{"compound": "Zr4ZnC2Pt", "space_group": "P-6m2", "method": "ML-r2SCAN meta-GGA", "predicted VBM–CBM gap [eV]": 0.00}
{"compound": "amorphous La46Si45Ca9 oxide", "method": "ML-r2SCAN+rVV10", "remark": "a learned potential made the glass", "formation energy [eV/atom]": -3.44}